Calculated results with some random noise added

According to approximate HSE06, the Fe_Ga–Sc_Ga pair in alpha-gallium mononitride has a binding energy of the complex ((Fe_Ga–Sc_Ga)^{0} from Fe_Ga^{0} + Sc_Ga^{0}, energy cost of separating the pair) of -0.04 eV.

According to approximate HSE06, the Ge_Si–O_i pair in 4H-carborundum has a binding energy of the complex (Fermi level in the middle of the gap, energy cost of separating the pair) of 0.07 eV.